Sr2Ag2CuTiF14 (#15) was studied in ML-r2SCAN, where its estimated band gap equals 0.83 eV.

Within ML-r2SCAN, Fe6Al2H (#225) is found to have an estimated band gap of 0.00 eV.

KMnO4 (#14) was studied in ML-r2SCAN, where its estimated band gap equals 2.17 eV.

Within ML-r2SCAN, ErRh3Ge (#221) (remark: 4f levels left out) is found to have an estimated band gap of 0.00 eV.

Within ML-r²SCAN+U, CuGaTeO6 (#102) is found to have an estimated band gap of 0.90 eV.

Within ML-r2SCAN, Y15TaNb3B6C4 (#134) is found to have an estimated band gap of 0.00 eV.

Ti9SnSe16 (#164) was studied in ML-r2SCAN, where its estimated band gap equals 0.00 eV.

Sc2Cu2Bi3 (#63) was studied in ML-r2SCAN, where its estimated band gap equals 0.00 eV.

Within ML-r2SCAN, NbW3 (P4/mmm) is found to have an estimated band gap of 0.00 eV.

MnInVS4 (#8) was studied in ML-r2SCAN, where its estimated band gap equals 0.07 eV.

Within ML-r²SCANh, K2H2IBr3 (#122) is found to have an estimated band gap of 5.16 eV.

YLiW2O8 (#12) was studied in ML-r2SCAN, where its estimated band gap equals 4.09 eV.